crystal	symmetry	method	elastic constant C12 [GPa]
Pt3Mn5	#65	ML-r2SCAN	118
SnGeSiO6	#149	ML-r2SCAN	161
Ta2Ni2Y	#65	ML-r2SCAN	121
Hf8Al2SbPtC4	#160	ML-r2SCAN	95
Ga2NiPt	#11	ML-r2SCAN	136
GdCu2Ge2	#139	ML-r2SCAN	53
La3TbCo3RuC6	C2/m	ML-r2SCAN	79
Ni5AsS2	#139	ML-r2SCAN+rVV10	49